Learned estimates of DFT results for possibly hypothetical materials (not calculations):

Compound & Space group & Case & Functional & Remark & Result \\
\hline
C11H10O4 & P-1 & (010) surface plane & an ML model of the study of adsorption in HSE06+D4 (starting from r²SCAN's structures) & - & adsorption energy of H2O by HSE06+D4 -0.60 eV \\
a-B12.2Ta11.9P8O67.9 & - & - & ML-r²SCAN+rVV10 & a learned potential made the glass & density 4.44 g/cm³ \\